## Mg30Si2Bi15P (P4/mmm)
ML-DFT (r2SCAN) results
bare plasma frequency ω$_{pl}$: 1.85 eV

## CoSbSe (Pmn2$_{1}$)
ML-DFT (r2SCAN) results
bare plasma frequency ω$_{pl}$: 1.16 eV

## CeNSi$_{2}$ (Pmma)
ML-DFT (r2SCAN) results
bare plasma frequency ω$_{pl}$: 2.35 eV

## Al$_{16}$Cr$_{7}$Fe$_{7}$ (P2$_{1}$/c)
ML-DFT (r2SCAN) results
bare plasma frequency ω$_{pl}$: 1.44 eV

## Cr$_{5}$Ge (P$\bar{3}$m1)
ML-DFT (r2SCAN) results
bare plasma frequency ω$_{pl}$: 2.34 eV

## Al$_{4}$Cu$_{6}$Ge$_{2}$Ni$_{15}$Si$_{24}$ (Pm)
ML-DFT (r2SCAN) results
bare plasma frequency ω$_{pl}$: 3.96 eV

## Y6Ru5Cu (Immm)
ML-DFT (r2SCAN) results
bare plasma frequency ω$_{pl}$: 4.85 eV

## GaMg$_{2}$Y (Cmcm)
ML-DFT (r2SCAN) results
bare plasma frequency ω$_{pl}$: 3.29 eV

## HfN$_{5}$Sc$_{4}$SnTi (Pmmm)
ML-DFT (r2SCAN) results
bare plasma frequency ω$_{pl}$: 3.66 eV

## Ti4RuGe (I422)
ML-DFT (r2SCAN) results
bare plasma frequency ω$_{pl}$: 2.45 eV

## BaNb$_{2}$Te$_{6}$ (C2/m)
ML-r²SCAN+rVV10 results
bare plasma frequency ω$_{pl}$: 1.63 eV

## ordered YSi$_{1.5}$Sn$_{0.5}$Ni (P4mm)
ML-DFT (r2SCAN) results
bare plasma frequency ω$_{pl}$: 4.28 eV

## La5RuIn2 (R3m)
ML-DFT (r2SCAN) results
bare plasma frequency ω$_{pl}$: 1.98 eV

## Ag$_{2}$Se$_{4}$Ta (P$\bar{4}$2m)
ML-r²SCAN+rVV10 results
bare plasma frequency ω$_{pl}$: 1.87 eV

## S$_{4}$Ta$_{3}$Te$_{2}$ (P3m1)
ML-r²SCAN+rVV10 results
bare plasma frequency ω$_{pl}$: 1.90 eV

## As$_{2}$InTl (Cmmm)
ML-r²SCAN+rVV10 results
bare plasma frequency ω$_{pl}$: 1.68 eV

## VCr$_{2}$C$_{2}$H (P$\bar{3}$m1)
ML-DFT (r2SCAN) results
bare plasma frequency ω$_{pl}$: 2.81 eV

## La3Re4Sn7 (C2/m)
ML-DFT (r2SCAN) results
bare plasma frequency ω$_{pl}$: 1.92 eV

## Ra2Pt2Cu (Immm)
ML-DFT (r2SCAN) results
bare plasma frequency ω$_{pl}$: 3.58 eV

## Mn$_{5}$Sn$_{3}$Zr$_{2}$ (Pmn2$_{1}$)
ML-DFT (r2SCAN) results
bare plasma frequency ω$_{pl}$: 1.64 eV

## Mn$_{3}$SiW$_{2}$ (P6$_{3}$/mmc)
ML-DFT (r2SCAN) results
bare plasma frequency ω$_{pl}$: 2.16 eV

## Ti3Co3Si2Mo2 (P4/mmm)
ML-r²SCAN, from the Fermi surface results
average plasma frequency ω$_{p}$: 2.81 eV

## C$_{6}$Fe$_{5}$Ge$_{2}$Nb$_{4}$Sc (Cmm2)
ML-DFT (r2SCAN) results
bare plasma frequency ω$_{pl}$: 1.71 eV

## Zr2Rh9In (P4/mmm)
ML-DFT (r2SCAN) results
bare plasma frequency ω$_{pl}$: 4.60 eV